Estimated by a model fitted to DFT

| Formula | Method | Remark | Result |
|---|---|---|---|
| Fm-3m VH2(110)/P6_3/mmc Co(0001) interface | ML-estimated r2SCAN+rVV10 | - | separation work 3.6 J/m2 |
| I4/mcm CuAl2(110)/F-43m AlSb(110) interface | ML-estimated r2SCAN+rVV10 | this method failed a lab check: work of separation | separation work 1.2 J/m2 |
| P-62m Pt2Ge(10-10)/Ama2 Sr2GeSe4(010) interface | ML-estimated r2SCAN+rVV10 | this method failed a lab check: work of separation | separation work 1 J/m2 |
| P-6m2 WC(10-10)/P6_3/mmc Co(10-11) interface | ML-estimated r2SCAN+rVV10 | - | separation work 5 J/m2 |
| Pa-3 CuS2(100)/R-3m RbLuO2(0001) interface | ML-estimated r2SCAN+rVV10 | this method failed a lab check: work of separation | separation work 0.5 J/m2 |
| Fm-3m Rh(110)/P-6m2 WC(11-20) interface | ML-estimated r2SCAN+rVV10 | - | separation work 4.8 J/m2 |
| P6/mmm ZrB2(0001)/Pm-3m ZrRu(111) interface | ML-estimated r2SCAN+rVV10 | - | separation work 5.4 J/m2 |
| Mg(0001) on Nb2O5(110) (B-type pentoxide structure) | ML-estimated r2SCAN+rVV10 | this method failed a lab check: a work of adhesion's change between two substrates | ideal work of separation (W_sep) 1.5 J/m2 |
| P6_3/mmc Tm(10-10)/Pm-3m Fe4N(110) interface | ML-estimated r2SCAN+rVV10 | - | separation work 3.4 J/m2 |
| P63/mmc Er(10-11) on Fm-3m DyH2(110) | ML-estimated r2SCAN+rVV10 | - | separation work 1.8 J/m2 |
| R-3m Ti5Al2C3(0001)/P2_1/m V2O5(001) interface | ML-estimated r2SCAN+rVV10 | this method failed a lab check: work of separation | separation work 5 J/m2 |
| Rh(001) on YAlO3(100) (orthorhombic perovskite structure) | ML-estimated r2SCAN+rVV10 | this method failed a lab check: a work of adhesion's change between two substrates | ideal work of separation (W_sep) 1.6 J/m2 |
| Pm-3m HfIr3(100)/I-42d ZnSnP2(110) interface | ML-estimated r2SCAN+rVV10 | this method failed a lab check: work of separation | separation work 3.8 J/m2 |
| R-3m CuCrO2(1-102)/F-43m TiCoSb(110) interface | ML-estimated r2SCAN+rVV10 | - | separation work 1.4 J/m2 |
| F-43m BeS(110) on Cmc21 Si2N2O(010) | ML-estimated r2SCAN+rVV10 | - | separation work 1.9 J/m2 |
| P6_3/mcm Zr5Al3C(10-10)/Cmcm TlI(010) interface | ML-estimated r2SCAN+rVV10 | this method failed a lab check: work of separation | separation work 0.7 J/m2 |
| Pm-3m SrTiO3(100) on I41/amd BaCu2O2(001) | ML-estimated r2SCAN+rVV10 | - | separation work 2.6 J/m2 |
| P6_3/mmc CuS(0001)/Fm-3m NdTe(100) interface | ML-estimated r2SCAN+rVV10 | - | separation work 1.8 J/m2 |
| P63/mmc NbSe2(0001) on Pbcn MgTe2O5(010) | ML-estimated r2SCAN+rVV10 | this method failed a lab check: work of separation | separation work 0.4 J/m2 |
| Im-3m Ra(110) on Pmc21 AlGaN2(100) [wurtzite (11-20)] | ML-estimated r2SCAN+rVV10 | this method failed a lab check: work of separation | separation work 1.3 J/m2 |
| Cmcm TaB(001)/P6_3/mmc BN(0001) interface | ML-estimated r2SCAN+rVV10 | this method failed a lab check: work of separation | separation work 0.8 J/m2 |
| Pm-3m HoRh(111)/R-3m RbDyO2(10-14) interface | ML-estimated r2SCAN+rVV10 | this method failed a lab check: work of separation | separation work 1.2 J/m2 |
| BeAl2O4(100)–Fe(110) interface | ML-estimated r2SCAN+rVV10 | this method failed a lab check: a work of adhesion's change between two substrates | ideal work of separation (W_sep) 1.8 J/m2 |
| F-43m BP(110) on Immm CsS(101) | ML-estimated r2SCAN+rVV10 | - | separation work 0.4 J/m2 |
| Pm-3n Mo3Si(110)/Fm-3m Ni(111) interface | ML-estimated r2SCAN+rVV10 | - | separation work 4.3 J/m2 |
| Cmc21 K2S3(100) on C2/c LiTa3O8(110) | ML-estimated r2SCAN+rVV10 | - | separation work 0.6 J/m2 |
| Pnma IrGe(011)/Pc Ag2ZnSiO4(010) interface | ML-estimated r2SCAN+rVV10 | this method failed a lab check: work of separation | separation work 2 J/m2 |
| Fm-3m AcH2(111)/P4_12_12 SiO2(101) interface | ML-estimated r2SCAN+rVV10 | this method failed a lab check: work of separation | separation work 2.5 J/m2 |
| Pm-3m FeRh(110)/Fm-3m Cu(100) interface | ML-estimated r2SCAN+rVV10 | - | separation work 3.9 J/m2 |
| Fm-3m Ar(100)/Fm-3m RbCl(100) interface | ML-estimated r2SCAN+rVV10 | - | separation work 0.1 J/m2 |
| Pnma LaInO3(100)/Fd-3m CoAl2O4(110) interface | ML-estimated r2SCAN+rVV10 | - | separation work 3 J/m2 |
| Pm-3m FeNi3(111) on Pm-3m SrMg(110) | ML-estimated r2SCAN+rVV10 | - | separation work 2.4 J/m2 |